Machine-learning estimates for known or invented materials.

At the ML-r²SCAN with HSE06 band edges level, a Mg_Al center in aluminum carbide [R-3m] (Δμ at the growth limit of lowest defect ΔH_f) (remark: further charges may be stable) shows a formation energy with the Fermi level at midgap of 0.4 eV.
At the ML-r²SCAN+rVV10 level, ordered K0.5Rb1.5PtBr2Cl4 [I-4m2] shows an E_form of -1.4 eV per atom.
At the ML-r2SCAN level, a (02-21) slab of beryllium sulfide [R-3m] shows a ΔE_Cl* (r2SCAN) of 0.3 eV.
According to ML-r2SCAN, Pt2CuSn [I4/mmm] has a modulus of elasticity in shear of 57 GPa.
At the ML-r2SCAN level, Co60W8B32 amorphous alloy (remark: a learned potential made the glass) shows a density ρ of 9.5 g/cm^3.
At the ML-r²SCAN+rVV10 level, the P6_3/mmc Zr(10-11)/R-3c LaAlO3(11-20) interface (remark: this method failed a lab check) shows an ideal work of separation of 2.2 J m⁻².
According to ML-r²SCAN and PBEsol+U, GdMg2H7 [P4_12_12] has an optical dielectric constant of 6.3.
At the ML-r2SCAN level, amorphous Ge9Se72Te19 (remark: a learned potential made the glass) shows a static dielectric constant ε_0 of 13.
At the ML-DD-RSH-CAM level, a N_S center in CsSmSiS4 [P2_12_12_1] (remark: further charges may be stable; 4f levels left out) shows a charge-state transition level (0/1−) referenced to the VBM of 1.8 eV.
At the ML-r²SCAN+U level, SrZnNiF6 [P-31c] shows an electron band mass of 9 m₀.
According to ML-r²SCAN with HSE06's shift, a-Al0.54La0.46O0.614N0.59 (remark: a learned potential made the glass; this method failed a lab check) has a predicted optical band gap (Tauc) of 3.5 eV.
At the ML-r²SCAN+rVV10 level, a-Ge15Sb60Te12Se13 (remark: a learned potential made the glass) shows a formation energy relative to the pure elements of 0.1 eV per atom.
According to ML-r²SCAN+rVV10, amorphous 43.9Al2O3·41.7HfO2·14.4SiO2 (remark: a learned potential made the glass) has a density ρ of 5.3 g/cm^3.
At the ML-r²SCAN with hybrid band edges level, amorphous Ta0.9Sn0.1O2.45 on SiGe (remark: a learned potential made the glass; this method failed a lab check) shows a conduction band offset (CBO, Ta0.9Sn0.1O2.45 minus SiGe) of 1.0 eV.
At the ML-HSE06 level, a Se_Mn center in Zn4MnSe5 [C2/c] (remark: further charges may be stable) shows a charge-state transition level (1+/0) referenced to the VBM of 0.5 eV.
According to ML-r2SCAN, Ca6Cu2N [P2_1/c] has a modulus of elasticity in shear of 16 GPa.